Estimated by a model fitted to DFT

Q: What does surrogate HSE06 give for Hf on Zn's site next to N on O's site in wurtzite ZnO (space group P63mc)?
A: The binding energy (positive if they attract) (Fermi level at the valence band's top) is -1.33 eV.

Q: What does ML-predicted HSE06 give for substitutional Pd neighboring substitutional Se in Si-I?
A: The binding energy (positive if they attract) (between neutral defects) is 1.53 eV.

Q: What does ML-HSE06 give for Mn_i migration in tetragonal SnO (space group P4/nmm) (tetragonal, q = +2)?
A: The migration barrier is 0.54 eV.

Q: What does estimated HSE06 give for a substitutional B impurity at the In site neighboring O at an interstitial site in zinc-blende InP?
A: The binding energy (positive if they attract) (between neutral defects) is 0.45 eV.

Task: estimate the ML-HSE06 result for a substitutional Al impurity at the Sc site neighboring a substitutional Ta impurity at the Sc site in cubic Sc2O3.
Answer: binding energy (positive if they attract) (Al_Sc(0) + Ta_Sc(+1) → Al_Sc–Ta_Sc(+1)) 0.16 eV

Task: estimate the estimated HSE06 result for a vacancy on the O sublattice neighboring Cu at an interstitial site in α-Al2O3 (space group R-3c).
Answer: binding energy (positive if they attract) (v_O(+2) + Cu_i(+1) → v_O–Cu_i(+3)) 0.21 eV

Task: estimate the surrogate HSE06 result for F on S's site next to Zr on Mo's site in 2H-MoS2 (space group P63/mmc).
Answer: binding energy (positive if they attract) (between neutral defects) 2.12 eV

Q: What does ML-predicted HSE06 give for a substitutional C impurity at the Hf site neighboring vanadium at an interstitial site in orthorhombic HfO2 (space group Pca2_1)?
A: The binding energy (positive if they attract) (C_Hf(-4) + vanadium_i(0) → C_Hf–vanadium_i(-4)) is 3.01 eV.

Q: What does ML-HSE06 give for a substitutional N impurity at the O site neighboring a substitutional Zr impurity at the Sn site in rutile SnO2?
A: The binding energy (positive if they attract) (N_O(-1) + Zr_Sn(0) → N_O–Zr_Sn(-1)) is -0.12 eV.

Task: estimate the ML-estimated HSE06 result for a substitutional As impurity at the P site neighboring a vacancy on the P sublattice in 3C-GaP.
Answer: binding energy (positive if they attract) (As_P(0) + v_P(-1) → As_P–v_P(-1)) 0.27 eV

Q: What does ML-HSE06 give for a substitutional Ca impurity at the Zr site neighboring a Zr-on-O antisite defect in tetragonal ZrSiO4 (space group I4_1/amd)?
A: The binding energy (positive if they attract) (Ca_Zr(-2) + Zr_O(+6) → Ca_Zr–Zr_O(+4)) is 3.82 eV.

Task: estimate the surrogate HSE06 result for a substitutional Cd impurity at the Ga site neighboring a N self-interstitial in alpha-GaN.
Answer: binding energy (positive if they attract) (Fermi level at mid-gap) 0.84 eV